These calculated values have been blurred a little, so none is exact

wurtzite gallium(III) nitride, Mn–As defect pair (Mn$_{Ga}$–As$_{N}$) | approximate HSE06 | binding energy (positive if they attract) (As_N(0) + Mn_Ga(0) → As_N–Mn_Ga(0)): 1.14 eV
4H-silicon carbide, F–Cl defect pair (F$_{i}$–Cl$_{C}$) | approximate HSE06 | binding energy (positive if they attract) (Cl_C(+2) + F_i(-1) → Cl_C–F_i(+1)): 1.88 eV
ferroelectric orthorhombic hafnia, oxygen–hafnium divacancy (V$_{O}$–V$_{Hf}$) | approximate HSE06 (remark: the host may rearrange around v_Hf–v_O(+1); the host may rearrange around v_Hf(-1); v_Hf can rearrange into a lower defect) | binding energy (positive if they attract) (v_Hf(-1) + v_O(+2) → v_Hf–v_O(+1)): 1.62 eV
tetragonal SrTiO3 (I4/mcm), Na on Sr's site next to Sc on Ti's site | approximate HSE06 (remark: sensitive to the host's soft mode; the perfect host can distort, which the reference lacks) | binding energy (positive if they attract) (Na_Sr(-1) + Sc_Ti(-1) → Na_Sr–Sc_Ti(-2)): 0 eV